Learned estimates of DFT results:

According to ML-DFT (r2SCAN), trigonal Ca<sub>3</sub>Ag<sub>4</sub>Ta<sub>2</sub> intermetallic (P-3m1) has a reflectance (450 nm) of 54 %.